In place of calculations or measurements, all entries below give a machine-learned model's estimate of what the named method would yield. Some random noise has been added.

Modelling the nearest-neighbour configuration of an interstitial O atom and Co substituting for Si in 4H-SiC with surrogate HSE06, one finds that the binding energy (cost of moving the two defects far apart, all species neutral) is about 1.4 eV.
The surrogate r2SCAN+rVV10 prediction for the film-substrate work of separation (including relaxation, with the impurity remaining on the surface where it is more stable) of baddeleyite-type ZrO2(001) covered first with O at an areal density of 7.5 nm^-2 and then with Co(0001) (remark: this method failed a lab check: a work of adhesion's change between two substrates) is 1.0 J/m².
Based on surrogate r2SCAN+rVV10, the relaxed work of separation (impurity left on the energetically preferred surface) for Au(001) deposited over S at an areal density of 7.6 nm^-2 on CrB-type VB(111) (remark: this method has passed no lab check, and failed one on pairs that react) is estimated at 0.7 J/m².
Question: For Si containing one Ta atom in an interstitial position attached to a dopant-vacancy complex of composition Ga3V, what is the interstitial detachment energy (cost of moving the added interstitial far from the cluster, all species neutral) in surrogate HSE06? Answer: 2.1 eV.
